Estimated by a model fitted to DFT

## wurtzite aluminum nitride (P6_3mc, #186), Mn atom occupying an Al lattice site neighboring the N vacancy (MnAl–VN)
ML-estimated HSE06 results
binding energy (positive if they attract) (Mn_Al(-1) + v_N(-1) → Mn_Al–v_N(-2)): 1.08 eV

## wurtzite zinc oxide (P6_3mc, #186), Zn vacancy neighboring a Ni interstitial defect (V(Zn)–Ni(i))
ML-HSE06 results
binding energy (positive if they attract) (Fermi level at mid-gap): 3.4 eV

## monoclinic zirconia, Be atom occupying a Zr lattice site neighboring a C interstitial defect (Be(Zr)–C(i))
ML-HSE06 results
binding energy (positive if they attract) (Be_Zr(0) + C_i(+4) → Be_Zr–C_i(+4)): 2.33 eV

## bixbyite In2O3 (Ia-3), N on O's site next to Sb on In's site
estimated HSE06 results
binding energy (positive if they attract) (N_O(+3) + Sb_In(+2) → N_O–Sb_In(+5)): -1.81 eV

## diamond-cubic germanium (Fd-3m, #227), substitutional Se neighboring a Mn interstitial defect (Se(Ge)–Mn(i))
ML-HSE06 results
binding energy (positive if they attract) (Se_Ge(+2) + Mn_i(+1) → Se_Ge–Mn_i(+3)): -0.3 eV

## hexagonal lanthanum oxide (P-3m1, #164), Na interstitial defect neighboring a Na interstitial defect (Na(i)–Na(i))
estimated HSE06 results
binding energy (positive if they attract) (Na_i(0) + Na_i(0) → Na_i–Na_i(0)): 0.32 eV

## 4H-silicon carbide (P6_3mc, #186), vanadium atom occupying a Si lattice site neighboring a Zn atom occupying a C lattice site
surrogate HSE06 results
binding energy (positive if they attract) (between neutral defects): 1.77 eV

## HfZrO4 (Pc), Ag on Zr's site next to Cd on Hf's site, an ordered alloy
surrogate HSE06 results
binding energy (positive if they attract) (Ag_Zr(0) + Cd_Hf(0) → Ag_Zr–Cd_Hf(0)): 0.77 eV

## ZrSiO4 (I41/amd), Mn on Si's site next to Re on Zr's site
ML-predicted HSE06 results
binding energy (positive if they attract) (Mn_Si(0) + Re_Zr(+3) → Mn_Si–Re_Zr(+3)): 0.23 eV

## quartz (silica) (P3_221, #154), B atom occupying a Si lattice site neighboring a Nb atom occupying a Si lattice site (BSi–NbSi)
ML-predicted HSE06 results
binding energy (positive if they attract) (B_Si(-1) + Nb_Si(-1) → B_Si–Nb_Si(-2)): -0.49 eV

## zinc-blende indium phosphide, Se atom occupying a P lattice site neighboring a Ni interstitial defect (Se(P)–Ni(i))
ML-estimated HSE06 results
binding energy (positive if they attract) (between neutral defects): 0.01 eV

## CuAu-I ordered GaInAs2 (P-4m2, #115), Cl atom occupying an As lattice site neighboring a Re atom occupying a Ga lattice site (ClAs–ReGa), an ordered alloy
ML-estimated HSE06 results
binding energy (positive if they attract) (between neutral defects): 0.7 eV

## diamond cubic Si (Fd-3m), interstitial Cr next to interstitial Na
ML-HSE06 results
binding energy (positive if they attract) (Fermi level at mid-gap): -0.18 eV

## C (carbon) (Fd-3m, #227), substitutional Au neighboring substitutional Sn (AuC–SnC)
ML-HSE06 results
binding energy (positive if they attract) (Au_C(-1) + Sn_C(0) → Au_C–Sn_C(-1)): 2.87 eV

## HfO2 (hafnium oxide) (Pca2_1, #29), C atom occupying an O lattice site neighboring an In atom occupying a Hf lattice site (CO–InHf)
estimated HSE06 results
binding energy (positive if they attract) (C_O(-2) + In_Hf(-1) → C_O–In_Hf(-3)): -0.15 eV

## bixbyite scandium oxide, B atom occupying a Sc lattice site neighboring a Na interstitial defect (B(Sc)–Na(i))
estimated HSE06 results
binding energy (positive if they attract) (B_Sc(-2) + Na_i(-1) → B_Sc–Na_i(-3)): 1.38 eV